Surrogate-model predictions

At the estimated r2SCAN level, vacancy-assisted As on C sites (with V_C), q = -2 in SiC (3C) shows a hopping barrier for long-range diffusion of 4.04 eV.
At the ML-r2SCAN level, interstitially diffusing P in the +5 charge state in Cu2O (cuprite) shows a migration barrier of 1.7 eV.
At the ML-predicted r2SCAN level, W_Ga–V_Ga pair carrying total charge -3 in wurtzite GaN shows a rate-limiting migration barrier of 2.62 eV.
At the ML-HSE06 level, calcium at an indium site next to a V_O vacancy in bixbyite In2O3 in Ia-3 shows a binding energy with pair and constituents neutral of 2.93 eV.
According to ML-r2SCAN, diffusing As interstitials in the +1 charge state in LaAlO3 (rhombohedral) has a kinetic barrier to long-range diffusion of 1.37 eV.
According to ML-predicted HSE06, Nb on Al's site next to interstitial Cr in wurtzite AlN in P63mc (remark: shallow levels aren't counted) has a location of ε(+4/+3) above the valence band edge of 1.01 eV.
According to ML-estimated HSE06, Te replacing an O atom beside a Li atom occupying a Zn site in crystalline InGaZnO4, with Ga and Zn ordered in rows has an energy gain upon Li_Zn(-1) + Te_O(+2) → Li_Zn–Te_O(+1) of 1.65 eV.
At the ML-HSE06 level, an interstitial Li atom and S substituting for O side by side in hexagonal La2O3 shows a binding energy of the pair in charge state -1 of 0.35 eV.
At the ML-HSE06 level, magnesium substituting for gallium next to a copper interstitial in β-Ga2O3 in C2/m shows a binding energy for Mg_Ga(0) + Cu_i(+2) → Mg_Ga–Cu_i(+2) of 0.6 eV.
At the estimated HSE06 level, Ga occupying one Ge site with K occupying one Ge site as its nearest neighbour in germanium (remark: shallow levels aren't counted) shows a E(0/-1) − E_VBM of 0.47 eV.
According to ML-HSE06, substitutional Se on the P site immediately neighbouring one Cr atom in an interstitial position in ZB InP has a charge-neutral pair binding energy of 0.11 eV.
At the ML-predicted HSE06 level, P at a site normally held by Hf with La at a site normally held by Hf as its nearest neighbour in HfO2 in Pca21 shows a binding energy of the neutral pair of 4.48 eV.
According to surrogate HSE06, Sb hopping via vacancies in C in Fd-3m (diamond-cubic, on C's site, paired with a vacancy of C, charge -2) has a long-range migration barrier of 9.14 eV.
According to ML-predicted HSE06, interstitial In immediately neighbouring one Sb atom in place of a host Ga atom in In0.5Ga0.5As, with In and Ga in alternate (001) planes (the real alloy is mostly random) has a binding energy (positive if they attract) (Sb_Ga(+2) + In_i(+1) → Sb_Ga–In_i(+3)) of -0.57 eV.
According to estimated r2SCAN, Se atom at an interstitial site with charge +4 in Sc2O3 in Ia-3 (bixbyite) has a diffusion barrier of 2.17 eV.
According to ML-predicted HSE06, a Zr vacancy beside Y substituting for Zr in monoclinic ZrO2 (remark: shallow levels aren't counted) has a ε(-3/-5) measured down from the conduction band edge of 2.92 eV.